A machine-learned model estimated all of the following values to approximate the stated functional; they are not calculations or measurements. Some random noise has been added.

Within ML-estimated HSE06, the defect-pair binding energy (all species neutral, positive for attraction) for the Zn_Mo substitutional defect as a nearest neighbour of a single Ti adatom in monolayer MoSe2 comes to 4.4 eV.
Density functional theory with ML-estimated HSE06 puts the neutral binding energy (referenced to the two isolated neutral defects, positive if pairing is favoured) for a defect pair in monolayer WS2 with substitutional H on the S site next to the Ba_W substitutional defect at 2.7 eV.
Within ML-estimated HSE06, the pairwise binding energy for Cd occupying one Ga site immediately neighbouring a single Ti atom replacing Ga in GaSb (remark: all defects neutral) comes to about 0.8 eV.
For the binding energy for the Si_Te substitutional defect and the B interstitial in adjacent positions in the ZnTe lattice (remark: all defects neutral), the ML-estimated HSE06 value is 3.44 eV.
The pairwise binding energy obtained with ML-estimated HSE06 for wurtzite AlN with the P-on-N substitution sitting right next to the O interstitial (remark: all defects neutral) is 1.4 eV.
In ML-estimated HSE06, the association energy (energy released on pairing, with all species neutral) associated with ZnSe (F-43m) with interstitial H sitting right next to a single As atom replacing Se is about 2.9 eV.
System: the nearest-neighbour pair of substitutional Bi on the Sb site and interstitial Co in GaSb (F-43m); functional: ML-estimated HSE06; association energy (energy released on pairing, with all species neutral): about 0.7 eV.
As for the Fe_i defect immediately neighbouring a single Na interstitial in bixbyite Y2O3, the pair dissociation energy (energy needed to split the neutral pair into isolated neutral defects) with ML-estimated HSE06 comes out at about 0.6 eV.
